Machine-learning estimates, not calculations

- cubic CuS2(100) on cubic AlAs(100): surrogate r²SCAN+rVV10 (remark: this method failed a lab check: work of separation) work of separation 1.12 J/m²
- Fm-3m Al(111) on P-3m1 MgAl2C2(0001): surrogate r²SCAN+rVV10 (remark: this method failed a lab check: work of separation) work of separation 1.34 J/m²
- tetragonal Bi2O2Se(101) on tetragonal Pb2ZrTiO6(110) [perovskite (100)]: surrogate r²SCAN+rVV10 work of separation 0.92 J/m²
- orthorhombic PtGe2(110) on cubic BaF2(110): surrogate r²SCAN+rVV10 (remark: this method failed a lab check: work of separation) work of separation 0.42 J/m²
- Ir(111)–Sr-terminated SrSnO3(010) interface: surrogate r²SCAN+rVV10 (remark: this method failed a lab check: a work of adhesion's change between two substrates) work of separation 0.98 J/m²
- Pm-3m LaB6(111) on P21/m HfTe3(001): surrogate r²SCAN+rVV10 work of separation 0.66 J/m²
- cubic VIr3(110) on tetragonal RuO2(100): surrogate r²SCAN+rVV10 work of separation 3.46 J/m²
- monoclinic NdCuS2(001) on cubic Ca3SnO(110): surrogate r²SCAN+rVV10 work of separation 1 J/m²
- cubic ZrRh3(100) on cubic PtAl(110): surrogate r²SCAN+rVV10 work of separation 3.93 J/m²
- Fm-3m Al(100) on Pnma IrGe(001): surrogate r²SCAN+rVV10 work of separation 2.98 J/m²
- Fm-3m ScS(100) on P63/mcm Zr5Si3(10-10): surrogate r²SCAN+rVV10 work of separation 1.93 J/m²
- hexagonal La10Si8O3(10-10) on cubic YIr2(111): surrogate r²SCAN+rVV10 work of separation 3.2 J/m²
- orthorhombic ZrGe(010) on tetragonal MgF2(101): surrogate r²SCAN+rVV10 (remark: this method failed a lab check: work of separation) work of separation 0.69 J/m²
- Pnma ZrPtGe(101) on I-4 Ti3Ge(101): surrogate r²SCAN+rVV10 work of separation 3.78 J/m²
- Sr(111)–CaWO4(001) interface: surrogate r²SCAN+rVV10 (remark: this method failed a lab check: a work of adhesion's change between two substrates) work of separation 1.09 J/m²
- cubic YAg(110) on tetragonal KAlF4(001): surrogate r²SCAN+rVV10 (remark: this method failed a lab check: work of separation) work of separation 0.33 J/m²
- orthorhombic PtGe2(110) on tetragonal GeO2(110): surrogate r²SCAN+rVV10 (remark: this method failed a lab check: work of separation) work of separation 0.85 J/m²
- cubic Bi2Ru2O7(111) on cubic SrF2(111): surrogate r²SCAN+rVV10 (remark: this method failed a lab check: work of separation) work of separation 0.63 J/m²
- cubic SrMg(110) on orthorhombic ZrSi2(021): surrogate r²SCAN+rVV10 work of separation 1.85 J/m²
- rhombohedral MgCO3(10-14) on monoclinic CaGa4O7(20-1): surrogate r²SCAN+rVV10 work of separation 0.65 J/m²
- P-62m Pt2Ge(10-11) on C2/m Nb2Se(001): surrogate r²SCAN+rVV10 work of separation 1.76 J/m²
- cubic Nb3Au(100) on cubic Nb3Al2C(100): surrogate r²SCAN+rVV10 work of separation 4.61 J/m²
- Ni(001)–Ni2B(101) interface: surrogate r²SCAN+rVV10 (remark: this method has passed no lab check, and failed one on pairs that react) work of separation 4.69 J/m²
- hexagonal Pt2B(10-10) on cubic Au(100): surrogate r²SCAN+rVV10 work of separation 2.59 J/m²